| compound | symmetry | case | functional | remark | result |
|---|---|---|---|---|---|
| Pm-3n Mo3Si(110) on I-42d CuPN2(101) | - | - | ML-r2SCAN+rVV10 with HSE06 band edges | this method failed a lab check | electron barrier 1.93 eV |
| edenharterite (TlPbAs₃S₆) | - | - | ML-r2SCAN+rVV10 | - | estimated band gap 1.95 eV |
| monoclinic Rb₆Y₂Ta₃P₉O₃₀ | C2, No. 5 | - | ML-HSE | - | estimated band gap 2.11 eV |
| orthorhombic Ni₂IrB₂ | Cmmm, No. 65 | neutral Ir monovacancy, under iridium-rich conditions | ML-r²SCAN | - | defect formation energy 1.48 eV |
| α-In₂Se₃ monolayer (tetrahedral In down)/Au(111) interface | - | - | ML-r2SCAN+rVV10 with HSE06 band edges | this method failed a lab check | electron barrier 0.56 eV |
| film of NiAl(110) on cubic perovskite-type KTaO₃(110) | - | - | ML-r2SCAN+rVV10 | this method failed a lab check | work of separation 0.95 J/m² |
| triclinic GdZrSiAsO₇ | P1̄, No. 2 | - | ML-r²SCAN | - | mean electron mass 9.2 m_e |
| monoclinic ScSiO₃ | P2₁/c, No. 14 | - | ML-HSE | - | estimated band gap 4.87 eV |
| amorphous BLaOx (B:La = 79:21) | - | - | ML-r²SCAN | a learned potential made the glass | static dielectric constant 8.3 |
| tetragonal Hf₄VN₄ | I4/m, No. 87 | (001) slab | ML-RPBE | - | adsorption energy of H by RPBE -0.39 eV |
| amorphous tantalum oxynitride (TaO₀.₇₉₂N₁.₁₃₉) | - | - | ML-r²SCAN | a learned potential made the glass | static dielectric constant 26.5 |
| trigonal CsLaMgCl₆ | P3̄1c, No. 163 | - | ML-r2SCAN+rVV10 | - | mean electron mass 36 m_e |